Al5In6Ir3O10 [P-1] / ML-r2SCAN / shear modulus 64 GPa
BaLa5As2Te4 [P4/mmm] / ML-r²SCAN+rVV10 / shear modulus 31.3 GPa
trigonal Ba$_2$PdGe$_6$ [P$\bar{3}$m1] / ML-r2SCAN / shear modulus 27.3 GPa
monoclinic Na$_3$Sc$_2$Ge$_3$B$_8$Ir$_3$ [Pc] / ML-r²SCAN+rVV10 / shear modulus 61 GPa
hexagonal CoMo$_7$Te$_{16}$ [P$\bar{6}$m2] / ML-r²SCAN+rVV10 / shear modulus 25.5 GPa
trigonal NaTlCdCl$_6$ [P$\bar{3}$1c] / ML-r²SCAN+rVV10 / shear modulus 9.8 GPa
Y3Al4Cu6Rh2 [P3] / ML-LDA / shear modulus 40.5 GPa
trigonal K$_2$WF$_6$ [P$\bar{3}$m1] / ML-r2SCAN / shear modulus 14.0 GPa
LaMgPd6 [P4/mmm] / ML-r2SCAN / shear modulus 37.6 GPa
cubic Ca$_2$ScBiO$_6$ [Fm$\bar{3}$m] / ML-r2SCAN / shear modulus 79 GPa
triclinic InMo$_2$Pt$_2$Se$_4$O$_{14}$ [P$\bar{1}$] / ML-r2SCAN / shear modulus 26.0 GPa
rhombohedral Cs$_8$NaAu$_6$ [R$\bar{3}$] / ML-r2SCAN / shear modulus 4.40 GPa